Within ML-r2SCAN+rVV10, cubic LaPd₂Bi intermetallic in #216 is found to have a reflectance at 633 nm of 55 %.
Within ML-DFT (r2SCAN), Li4NI in R-3m is found to have an in-plane (ab) electron effective mass of 0.4 m_0.